Q: What does ML-r2SCAN meta-GGA give for hexagonal AlHSe$_7$Y$_3$ (P6$_3$)?
A: The transverse sound velocity is 2.28 km/s.

Task: estimate the ML-r2SCAN meta-GGA result for cubic ordered Mo$_{0.5}$W$_{0.5}$Mn$_2$ (F$\bar{4}$3m).
Answer: transverse sound velocity 3.12 km/s

Task: estimate the ML-r2SCAN meta-GGA result for orthorhombic AlMgS$_4$Sn (Imma).
Answer: transverse sound velocity 2.88 km/s

Task: estimate the ML-r2SCAN meta-GGA result for orthorhombic Hf$_4$MoZn$_5$ (Pmmm).
Answer: transverse sound velocity 2.39 km/s

Task: estimate the ML-r2SCAN meta-GGA result for tetragonal Au$_2$InMg$_3$ (P4/mmm).
Answer: transverse sound velocity 1.56 km/s

Task: estimate the ML-r²SCAN+rVV10 result for tetragonal O$_4$Pd$_2$Sb$_2$Se$_2$Sr (I4/mmm).
Answer: transverse sound velocity 2.22 km/s

Q: What does ML-r²SCAN+rVV10 give for triclinic F$_2$Rb$_6$S$_5$ (P1)?
A: The transverse sound velocity is 1.70 km/s.

Task: estimate the ML-r2SCAN meta-GGA result for tetragonal Rh$_2$Sc$_3$Sn (P4/mmm).
Answer: transverse sound velocity 2.54 km/s

Task: estimate the ML-r2SCAN meta-GGA result for SrPt2Zn3 (P6/mmm).
Answer: transverse sound velocity 1.95 km/s

Task: estimate the ML-r2SCAN meta-GGA result for triclinic Gd$_4$O$_{12}$Zr$_3$ (P1).
Answer: transverse sound velocity 3.23 km/s

Q: What does ML-r²SCAN+U give for Pd3O4 (I41/amd)?
A: The transverse sound velocity is 2.35 km/s.

Task: estimate the ML-r2SCAN meta-GGA result for cubic CrTiV$_2$ (Fm$\bar{3}$m).
Answer: transverse sound velocity 2.78 km/s

Q: What does ML-r2SCAN meta-GGA give for monoclinic Pt$_2$Sn$_5$Zn$_4$ (P2/m)?
A: The transverse sound velocity is 1.74 km/s.

Q: What does ML-r²SCAN+rVV10 give for monoclinic Ca$_5$SbTe$_6$ (C2/m)?
A: The transverse sound velocity is 2.26 km/s.

Q: What does ML-r2SCAN meta-GGA give for rhombohedral Co$_8$NbY$_3$ (R3m)?
A: The transverse sound velocity is 1.88 km/s.

Q: What does ML-r2SCAN meta-GGA give for orthorhombic Ba$_2$Fe$_3$Si (Fmmm)?
A: The transverse sound velocity is 1.93 km/s.

Q: What does ML-r2SCAN meta-GGA give for hexagonal AsCa$_2$Co$_6$Ga$_2$ (P6$_3$mc)?
A: The transverse sound velocity is 2.69 km/s.

Task: estimate the ML-r2SCAN meta-GGA result for Sc2RuSn (P4/mmm).
Answer: transverse sound velocity 2.55 km/s

Q: What does ML-r2SCAN meta-GGA give for Y4ZnInAl2 (R-3m)?
A: The transverse sound velocity is 2.73 km/s.

Q: What does ML-r2SCAN meta-GGA give for trigonal Ag$_2$Cd$_2$MgY (P$\bar{3}$m1)?
A: The transverse sound velocity is 1.78 km/s.

Task: estimate the ML-r2SCAN meta-GGA result for tetragonal AlB$_2$Co$_5$Mg$_2$ (P4/mbm).
Answer: transverse sound velocity 4.25 km/s

Task: estimate the ML-r²SCAN+U result for Sm2MoCoO6 (No. 12).
Answer: transverse sound velocity 2.95 km/s

Task: estimate the ML-r²SCAN+rVV10 result for rhombohedral sodium lanthanum sulfide (NaLaS$_2$) (R$\bar{3}$m).
Answer: transverse sound velocity 2.65 km/s

Q: What does ML-r²SCAN+rVV10 give for C16H8N6 (P21/c)?
A: The transverse sound velocity is 1.99 km/s.

Task: estimate the ML-r2SCAN meta-GGA result for tetragonal CaNi$_{11}$RhSn$_2$Sr (P4/mbm).
Answer: transverse sound velocity 2.70 km/s

Task: estimate the ML-r2SCAN meta-GGA result for Bi5O (P4/mmm).
Answer: transverse sound velocity 1.095 km/s

Q: What does ML-r²SCAN+rVV10 give for tetragonal Ag$_2$BaInTe$_4$ (I$\bar{4}$2m)?
A: The transverse sound velocity is 1.52 km/s.

Task: estimate the ML-r2SCAN meta-GGA result for triclinic Ba$_3$CuIr$_2$O$_9$ (P$\bar{1}$).
Answer: transverse sound velocity 2.43 km/s

Q: What does ML-r2SCAN meta-GGA give for Co4CuC4 (C2)?
A: The transverse sound velocity is 3.73 km/s.

Task: estimate the ML-r2SCAN meta-GGA result for trigonal F$_2$GaO$_8$P$_2$Tl$_5$ (P$\bar{3}$).
Answer: transverse sound velocity 1.38 km/s

Q: What does ML-r2SCAN meta-GGA give for monoclinic AsO$_{15}$P$_2$Sb$_3$ (P2$_1$)?
A: The transverse sound velocity is 3.57 km/s.

Task: estimate the ML-r2SCAN meta-GGA result for MgAu3Al5 (C2/c).
Answer: transverse sound velocity 2.16 km/s